These calculated values have been blurred a little, so none is exact.

For the Ev(PtS2) - Ev(WTeSe) for a vertical WTeSe/PtS2 heterostructure of monolayers (remark: this method failed a lab check: barrier for holes), the approximate r²SCAN+rVV10 with HSE06 band edges value is about -1.42 eV.
Next is Pd migration by the interstitial mechanism in YF3 (Pnma, orthorhombic, charge +2, unpaired electrons: 2) (remark: If the spin changes on the way, to 0 unpaired electrons, the barrier in HSE06 could be as low as 1.63 eV), where approximate DFT-r2SCAN puts the upper bound on the 3D migration barrier at about 2.68 eV.
Note on the In-for-Al or In-for-Ga substitution at the heterointerface of Al0.25Ga0.75N on (0001)-oriented GaN (areal density 0.71 × 10¹⁴ cm⁻²): segregation energy from bulk Al0.25Ga0.75N with approximate DFT-r2SCAN is -0.07 eV.
The EF − Ev at the interface obtained with approximate r²SCAN with HSE06 band edges for Ru2Si on ZnO(0001) (remark: this method failed its lab check) is 2.6 eV.
Approximate dielectric-dependent hybrid + SOC Ev(BiScO3) - Ev(BaZrO3) for the BiScO3–BaZrO3 heterointerface grown on LaInO3(001): 0.69 eV.
The segregation energy per defect that approximate r²SCAN (Ansatz, on a learned potential's structure, coarse mesh) assigns to the carbon-decorated Σ11(332) boundary in copper (interstitial site no. 1, supercell of 2 base cells) is about -1.20 eV.
The single-vacancy formation energy obtained with approximate DFT-r2SCAN for the tin–vacancy pair moving on the ruthenium sublattice in ruthenium is 3.05 eV.
Here the 3D migration barrier for Be migration by the interstitial mechanism in Al2O3 (R-3c, corundum, charge +2) is given by approximate DFT-HSE06 as 2.1 eV.
